Within ML-r²SCAN with HSE06 band edges, YRh2 on N-terminated diamond(110) (remark: this method failed a lab check) is found to have an electron barrier height of 2.81 eV.
Within ML-r²SCAN with HSE06 band edges, silicon (111) covered by scandium dihydride, with interfacial Ga (remark: this method failed a lab check) is found to have an electron barrier height of 0.39 eV.